Ag9K3P4 [P63mc] by ML-DFT-r2SCAN => electron mass (in the ab plane) 0.24 m_e
AgInSe2O8 [R-3] by ML-DFT-r2SCAN => electron mass (in the ab plane) 0.4 m_e